1. SiGe$_{3}$–Ta$_{0.9}$Sc$_{0.1}$O$_{2.06}$N$_{0.23}$ interface: ML-r²SCAN with hybrid band edges (remark: a learned potential made the glass; this method failed a lab check) E$_{c}$(Ta$_{0.9}$Sc$_{0.1}$O$_{2.06}$N$_{0.23}$) - E$_{c}$(SiGe$_{3}$) 1.15 eV
2. InAs–B$_{0.9}$P$_{0.1}$O$_{1.6}$ interface: ML-r²SCAN with hybrid band edges (remark: a learned potential made the glass; this method failed a lab check) E$_{c}$(B$_{0.9}$P$_{0.1}$O$_{1.6}$) - E$_{c}$(InAs) 5.11 eV
3. GaN–Er$_{0.7}$Y$_{0.3}$O$_{0.91}$N$_{0.39}$ interface: ML-r²SCAN with hybrid band edges (remark: a learned potential made the glass; this method failed a lab check; 4f levels left out) E$_{c}$(Er$_{0.7}$Y$_{0.3}$O$_{0.91}$N$_{0.39}$) - E$_{c}$(GaN) 0.85 eV
4. 1L-WSe$_{2}$–Si$_{0.7}$Hf$_{0.3}$O$_{1.71}$N$_{0.19}$ interface: ML-r²SCAN with hybrid band edges (remark: a learned potential made the glass; this method failed a lab check) E$_{c}$(Si$_{0.7}$Hf$_{0.3}$O$_{1.71}$N$_{0.19}$) - E$_{c}$(WSe$_{2}$) 1.85 eV
5. 1L-WS$_{2}$–SmTaO$_{4}$ interface: ML-r²SCAN with hybrid band edges (remark: a learned potential made the glass; this method failed a lab check; 4f levels left out) E$_{c}$(SmTaO$_{4}$) - E$_{c}$(WS$_{2}$) 1.92 eV
6. Ge$_{7}$Sn–Sc$_{0.6}$Zr$_{0.4}$O$_{1.24}$N$_{0.31}$ interface: ML-r²SCAN with hybrid band edges (remark: a learned potential made the glass; this method failed a lab check) E$_{c}$(Sc$_{0.6}$Zr$_{0.4}$O$_{1.24}$N$_{0.31}$) - E$_{c}$(Ge$_{7}$Sn) 2.42 eV
7. amorphous NbNdO4 on GaN: ML-r²SCAN with hybrid band edges (remark: a learned potential made the glass; this method failed a lab check; 4f levels left out) E$_{c}$(NbNdO$_{4}$) - E$_{c}$(GaN) 1.26 eV
8. Ge–AlO$_{0.33}$N$_{0.78}$ interface: ML-r²SCAN with hybrid band edges (remark: a learned potential made the glass; this method failed a lab check) E$_{c}$(Al$_{1}$O$_{0.33}$N$_{0.78}$) - E$_{c}$(Ge) 1.81 eV
9. Si–Y$_{0.7}$Mg$_{0.3}$O$_{1.35}$ interface: ML-r²SCAN with hybrid band edges (remark: a learned potential made the glass; this method failed a lab check) E$_{c}$(Y$_{0.7}$Mg$_{0.3}$O$_{1.35}$) - E$_{c}$(Si) 1.68 eV
10. Si–Zr$_{0.9}$Be$_{0.1}$O$_{1.9}$ interface: ML-r²SCAN with hybrid band edges (remark: a learned potential made the glass; this method failed a lab check) E$_{c}$(Zr$_{0.9}$Be$_{0.1}$O$_{1.9}$) - E$_{c}$(Si) 1.16 eV
11. 1L-MoS$_{2}$–Al$_{0.6}$Y$_{0.4}$O$_{0.91}$N$_{0.39}$ interface: ML-r²SCAN with hybrid band edges (remark: a learned potential made the glass; this method failed a lab check) E$_{c}$(Al$_{0.6}$Y$_{0.4}$O$_{0.91}$N$_{0.39}$) - E$_{c}$(MoS$_{2}$) 2.61 eV
12. amorphous Nb0.9Zr0.1O2.45 on Ge: ML-r²SCAN with hybrid band edges (remark: a learned potential made the glass; this method failed a lab check) E$_{c}$(Nb$_{0.9}$Zr$_{0.1}$O$_{2.45}$) - E$_{c}$(Ge) 1.09 eV
13. InAs–Ga$_{0.8}$Sr$_{0.2}$N$_{1.4}$ interface: ML-r²SCAN with hybrid band edges (remark: a learned potential made the glass; this method failed a lab check) E$_{c}$(Ga$_{0.8}$Sr$_{0.2}$N$_{1.4}$) - E$_{c}$(InAs) 1.70 eV
14. GaSb–Y$_{0.8}$Al$_{0.2}$O$_{1.5}$ interface: ML-r²SCAN with hybrid band edges (remark: a learned potential made the glass; this method failed a lab check) E$_{c}$(Y$_{0.8}$Al$_{0.2}$O$_{1.5}$) - E$_{c}$(GaSb) 2.23 eV
15. GaN–Ti$_{0.9}$B$_{0.1}$O$_{1.95}$ interface: ML-r²SCAN with hybrid band edges (remark: a learned potential made the glass; this method failed a lab check) E$_{c}$(Ti$_{0.9}$B$_{0.1}$O$_{1.95}$) - E$_{c}$(GaN) 0.68 eV
16. amorphous Hf0.9Si0.1O2 on 4H-SiC: ML-r²SCAN with hybrid band edges (remark: a learned potential made the glass; this method failed a lab check) E$_{c}$(Hf$_{0.9}$Si$_{0.1}$O$_{2}$) - E$_{c}$(4H-SiC) 1.08 eV
17. GaN–Ta$_{0.9}$Er$_{0.1}$O$_{2.4}$ interface: ML-r²SCAN with hybrid band edges (remark: a learned potential made the glass; this method failed a lab check; 4f levels left out) E$_{c}$(Ta$_{0.9}$Er$_{0.1}$O$_{2.4}$) - E$_{c}$(GaN) 1.34 eV
18. amorphous Ta1Se1.52N0.65 on 4H-SiC: ML-r²SCAN with hybrid band edges (remark: a learned potential made the glass; this method failed a lab check) E$_{c}$(Ta$_{1}$Se$_{1.52}$N$_{0.65}$) - E$_{c}$(4H-SiC) 0.18 eV
19. 1L-WS$_{2}$–Zn$_{0.8}$La$_{0.2}$O$_{1.1}$ interface: ML-r²SCAN with hybrid band edges (remark: a learned potential made the glass; this method failed a lab check) E$_{c}$(Zn$_{0.8}$La$_{0.2}$O$_{1.1}$) - E$_{c}$(WS$_{2}$) 1.02 eV
20. amorphous Ta0.7Hf0.3O2.35 on GaN: ML-r²SCAN with hybrid band edges (remark: a learned potential made the glass; this method failed a lab check) E$_{c}$(Ta$_{0.7}$Hf$_{0.3}$O$_{2.35}$) - E$_{c}$(GaN) 1.42 eV
21. InSb–Ta$_{0.6}$Ge$_{0.4}$O$_{2.3}$ interface: ML-r²SCAN with hybrid band edges (remark: a learned potential made the glass; this method failed a lab check) E$_{c}$(Ta$_{0.6}$Ge$_{0.4}$O$_{2.3}$) - E$_{c}$(InSb) 2.60 eV
22. GaP–Ta$_{0.6}$La$_{0.4}$O$_{2.1}$ interface: ML-r²SCAN with hybrid band edges (remark: a learned potential made the glass; this method failed a lab check) E$_{c}$(Ta$_{0.6}$La$_{0.4}$O$_{2.1}$) - E$_{c}$(GaP) 1.14 eV
23. amorphous Sn0.9B0.1O0.43N1.01 on 4H-SiC: ML-r²SCAN with hybrid band edges (remark: a learned potential made the glass; this method failed a lab check) E$_{c}$(Sn$_{0.9}$B$_{0.1}$O$_{0.43}$N$_{1.01}$) - E$_{c}$(4H-SiC) -1.20 eV
24. Si$_{3}$Ge–La$_{0.7}$Y$_{0.3}$O$_{1.5}$ interface: ML-r²SCAN with hybrid band edges (remark: a learned potential made the glass; this method failed a lab check) E$_{c}$(La$_{0.7}$Y$_{0.3}$O$_{1.5}$) - E$_{c}$(Si$_{3}$Ge) 1.98 eV